MoIr2Pt3 (No. 26) by ML-HSE -> predicted band-gap energy 0.00 eV